Learned estimates of DFT results (not first-principles results).

compound; symmetry; method; distance to the next valence band of its spin [eV]
triclinic Li4Ni3Pd3Nb2O16; P1; ML-r2SCAN+U; 0.079
monoclinic ZnCoP2O7; P21/c; ML-r2SCAN+U; 0.001
tetragonal Rb2RuCl4F2; I4/mmm; ML-r2SCAN+rVV10; 0.607
orthorhombic Ba5MnI2O11; Cmcm; ML-r2SCAN+U; 0.046
monoclinic Sr2Tl6Cd3CuF18; C2/m; ML-r²SCAN; 0.494
triclinic CdMn2(P2S7)2; P-1; ML-r2SCAN+U; 0.053
trigonal AcCrUO6; P-31c; ML-r2SCAN+U; 0.004
K2Fe3F8; C2/m; ML-r²SCAN; 0.132
monoclinic TlNa2UCl8; P2/m; ML-r2SCAN+rVV10; 0.396
monoclinic Ra2LuScTl2V2O12; Cm; ML-r2SCAN+U; 0.375
monoclinic Mn5VO8; C2/m; ML-r2SCAN+U; 0.079
tetragonal GdMnCu2O2S2; P4mm; ML-r²SCAN; 0.000
Pb4MnB6S14; P21/c; ML-r²SCAN; 0.005
monoclinic Lu2CdMnO6; P21/c; ML-r2SCAN+U; 0.004
trigonal Rb3SrNi2F9; P-3m1; ML-r2SCAN+U; 0.000
triclinic CuMn(SeO4)2; P-1; ML-r²SCAN; 0.378
orthorhombic V3Ti6O20; C2221; ML-r2SCAN+U; 0.023
monoclinic LaCu16Se16Cl6O14; C2; ML-r²SCAN; 0.016
rhombohedral Mg2V2InSi2BiS12; R-3; ML-r2SCAN+rVV10; 0.021
monoclinic Fe2TiV3(MnO4)6; P2/m; ML-r2SCAN+U; 0.061
orthorhombic FrFeF4; Pmma; ML-r2SCAN+U; 0.012
monoclinic Sr2Co(BO3)2; C2/m; ML-r2SCAN+U; 0.069
tetragonal Na2Co(CO3)2; I-4; ML-r2SCAN+U; 0.148
CaCdCr4O8; F-43m; ML-r2SCAN+U; 0.005
CsCeCrInPbBr9; P-31c; ML-r2SCAN+U; 0.010
La6CoGe2S14; P3; ML-r²SCAN; 0.006
orthorhombic Sr2LaFeS5; Cmc21; ML-r2SCAN+U; 0.006
monoclinic Ce2VO2Se2; C2/m; ML-r²SCAN; 0.008
Sc6NiSi2S14; P3; ML-r²SCAN; 0.008
orthorhombic Nd3AlFe4O12; C222; ML-r2SCAN+U; 0.020
monoclinic AgCuInBr6; C2/c; ML-r²SCAN; 0.005
K2Cu2NpO4; C2/m; ML-r²SCAN; 0.089